Machine-learning estimates, not calculations

SrGa4(112) deposited on cubic GaN(100) by ML-predicted r2SCAN+rVV10 (remark: this method failed a lab check: work of separation) => interfacial work of separation 3.1 J/m²
Si2N2O(110) deposited on AgCl(110) by ML-predicted r2SCAN+rVV10 => interfacial work of separation 1.1 J/m²
TiC(100) deposited on Hf(10-10) by ML-predicted r2SCAN+rVV10 => interfacial work of separation 3.9 J/m²
Na(110) deposited on LaNbO4(110) by ML-predicted r2SCAN+rVV10 (remark: this method failed a lab check: work of separation) => interfacial work of separation 0.7 J/m²
P63/mmc Zr(10-10) on I41/a CaMoO4(101) by ML-predicted r2SCAN+rVV10 (remark: this method failed a lab check: work of separation) => interfacial work of separation 2 J/m²
YbSi2(11-20) deposited on MnPd(101) by ML-predicted r2SCAN+rVV10 => interfacial work of separation 2.7 J/m²
Ti2AlC(0001) deposited on AlP(110) by ML-predicted r2SCAN+rVV10 (remark: this method failed a lab check: work of separation) => interfacial work of separation 3.1 J/m²
I4/mmm In(110) on F-43m ThNiSn(110) by ML-predicted r2SCAN+rVV10 (remark: this method failed a lab check: work of separation) => interfacial work of separation 1.7 J/m²
rhombohedral Ga2O3(10-11) deposited on BeF2(10-10) by ML-predicted r2SCAN+rVV10 => interfacial work of separation 1.4 J/m²
InAs(100) deposited on SnO(001) by ML-predicted r2SCAN+rVV10 => interfacial work of separation 0.3 J/m²
BaPd(010) deposited on Ca3AsN(100) by ML-predicted r2SCAN+rVV10 (remark: this method failed a lab check: work of separation) => interfacial work of separation 0.7 J/m²
ThRh3(100) deposited on TaO2(100) by ML-predicted r2SCAN+rVV10 => interfacial work of separation 2.2 J/m²
Fe3Al(111) deposited on Zr5Al3C(0001) by ML-predicted r2SCAN+rVV10 => interfacial work of separation 3.5 J/m²
NdPt2(100) deposited on SrTiO3(100) by ML-predicted r2SCAN+rVV10 (remark: this method failed a lab check: work of separation) => interfacial work of separation 2.7 J/m²
CoGa(110) deposited on BAs(110) by ML-predicted r2SCAN+rVV10 (remark: this method failed a lab check: work of separation) => interfacial work of separation 1.8 J/m²
β-Co(100) deposited on LuS(100) by ML-predicted r2SCAN+rVV10 => interfacial work of separation 2.2 J/m²